Surrogate-model predictions

{"formula": "polar orthorhombic HfO2", "case": "As on O's site next to interstitial N", "xc": "estimated HSE06", "association energy for As_O(+1) + N_i(+1) → As_O–N_i(+2) [eV]": 1.82}